Estimated by a model fitted to DFT

## MoC(10-11) [P-6m2]/HfB2(10-11) [P6/mmm]
surrogate r2SCAN+rVV10 results
work of separation: 3.7 J m⁻²

## NiAl(110) [Pm-3m]/Pt(110) [Fm-3m]
surrogate r2SCAN+rVV10 results
work of separation: 4.6 J m⁻²

## PtSi(101) [Pnma]/Ta(110) [Im-3m]
surrogate r2SCAN+rVV10 results
work of separation: 4.3 J m⁻²

## Pm-3m Sr3BiN(110) on I-42d CaGeN2(100)
surrogate r2SCAN+rVV10 results
work of separation: 1.5 J m⁻²